Properties predicted by machine learning for materials that may not exist (not calculations).

Compound & Functional & Remark & Formation energy [eV/atom] \\
\hline
64.9SiO$_{2}$·30.4MgO·4.7Sc$_{2}$O$_{3}$ glass & ML-r²SCAN & a learned potential made the glass & -2.98 \\
Ge$_{57}$As$_{36}$Sb$_{7}$ glass & ML-r2SCAN+D3 & a learned potential made the glass & -0.04 \\
As$_{17}$Sb$_{25}$S$_{58}$ glass & ML-r2SCAN+D3 & a learned potential made the glass & -0.14 \\
Ga$_{7}$As$_{45}$Se$_{20}$S$_{28}$ glass & ML-r2SCAN+D3 & a learned potential made the glass & -0.11 \\
amorphous Sb16Ge11S49Se24 & ML-r2SCAN+D3 & a learned potential made the glass & -0.13 \\
46MgO·14.9Ta$_{2}$O$_{5}$·21.8SiO$_{2}$·17.2TiO$_{2}$ glass & ML-r²SCAN & a learned potential made the glass & -2.96 \\
Ge$_{41}$As$_{12}$S$_{47}$ glass & ML-r2SCAN+D3 & a learned potential made the glass & -0.14 \\
81SiO$_{2}$·19Y$_{2}$O$_{3}$ glass & ML-r²SCAN & a learned potential made the glass & -3.19 \\
amorphous As88Ti12 oxynitride with 35% N & ML-r²SCAN & a learned potential made the glass & -1.37 \\
amorphous Si76Ta17Y7 oxynitride with 14% N & ML-r²SCAN & a learned potential made the glass & -2.65 \\
Ta$_{0.47}$Si$_{0.46}$Al$_{0.07}$O$_{1.768}$N$_{0.288}$ glass & ML-r²SCAN & a learned potential made the glass & -2.62 \\
91.3SiO$_{2}$·5.4Al$_{2}$O$_{3}$·3.3Sc$_{2}$O$_{3}$ glass & ML-r²SCAN & a learned potential made the glass & -2.96 \\
amorphous As oxynitride with 36% N & ML-r²SCAN & a learned potential made the glass & -1.19 \\
Si$_{0.49}$Mg$_{0.46}$Ti$_{0.05}$O$_{0.955}$N$_{0.39}$ glass & ML-r²SCAN & a learned potential made the glass & -2.36 \\
31.7La$_{2}$O$_{3}$·59.2SiO$_{2}$·9.2Al$_{2}$O$_{3}$ glass & ML-r²SCAN & a learned potential made the glass & -3.37 \\
72.6SiO$_{2}$·27.4Ta$_{2}$O$_{5}$ glass & ML-r²SCAN & a learned potential made the glass & -2.92 \\
amorphous As77Y17Ta6 oxynitride with 10% N & ML-r²SCAN & a learned potential made the glass & -2.09 \\
Si$_{0.86}$Sr$_{0.08}$La$_{0.06}$O$_{1.422}$N$_{0.312}$ glass & ML-r²SCAN & a learned potential made the glass & -2.61 \\
amorphous Al58Ti21Si21 oxide & ML-r²SCAN & a learned potential made the glass & -3.08 \\
26.4Al$_{2}$O$_{3}$·24Y$_{2}$O$_{3}$·40SiO$_{2}$·9.6Ta$_{2}$O$_{5}$ glass & ML-r²SCAN & a learned potential made the glass & -3.27 \\
Si$_{23}$Sb$_{22}$S$_{55}$ glass & ML-r2SCAN+D3 & a learned potential made the glass & -0.44 \\
87SiO$_{2}$·7.3Sc$_{2}$O$_{3}$·5.6La$_{2}$O$_{3}$ glass & ML-r²SCAN & a learned potential made the glass & -3.08 \\
amorphous Mg62Al38 oxide & ML-r²SCAN & a learned potential made the glass & -2.91 \\
Si$_{6}$Sb$_{40}$Te$_{47}$S$_{7}$ glass & ML-r2SCAN+D3 & a learned potential made the glass & 0.00 \\
52SiO$_{2}$·38TiO$_{2}$·10MgO glass & ML-r²SCAN & a learned potential made the glass & -2.95 \\
35.1Al$_{2}$O$_{3}$·39.2MgO·25.7SiO$_{2}$ glass & ML-r²SCAN & a learned potential made the glass & -3.02 \\
amorphous Si51Sc49 oxide & ML-r²SCAN & a learned potential made the glass & -3.26 \\
Ga$_{21}$Se$_{79}$ glass & ML-r2SCAN+D3 & a learned potential made the glass & -0.23 \\
Ge$_{44}$Sb$_{14}$Te$_{29}$Se$_{13}$ glass & ML-r2SCAN+D3 & a learned potential made the glass & 0.02 \\
amorphous Ga62Ti28La10 oxide & ML-r²SCAN & a learned potential made the glass & -2.65 \\
As$_{14}$Te$_{17}$Se$_{69}$ glass & ML-r2SCAN+D3 & a learned potential made the glass & 0.07 \\
As$_{28}$Te$_{72}$ glass & ML-r2SCAN+D3 & a learned potential made the glass & 0.12 \\